Provenance: each value below was estimated by a machine-learned model emulating the named method, and none was calculated or measured. Some random noise has been added.

The ML-estimated r2SCAN meta-GGA data give the segregation energy (negative when the best interface site is more stable than a site inside the semiconductor) for the As_Ge substitutional defect at the buried interface of Ni<sub>2</sub>Ge-covered Ge(100) (remark: an idealized interface) as about -0.9 eV.
For the binding energy (positive if they attract) (between neutral defects) for Al on Si's site next to interstitial Na in diamond cubic Si (Fd-3m), the ML-estimated HSE06 hybrid DFT value is about 1.7 eV.
Estimated best-site segregation energy (interface minus semiconductor interior) for germanium substituting for Si where NbRh<sub>3</sub> meets Si(100) (remark: an idealized interface) (ML-estimated r2SCAN meta-GGA): about -0.17 eV.
With exchange and correlation described by ML-estimated r2SCAN+rVV10, the relaxed work of adhesion for Nb(110)/B-type pentoxide-type Nb<sub>2</sub>O<sub>5</sub>(111) with 9.9 atoms of sulfur per square nanometre between film and substrate (remark: this method failed a lab check: a work of adhesion's change between two substrates) is 0.4 J/m^2.
Entry for a vacancy decorated with three Sn and one Se on adjacent substitutional sites in diamond cubic Si (Fd-3m) (remark: all defects neutral): ML-estimated HSE06 hybrid DFT total cluster binding energy = 5.2 eV.
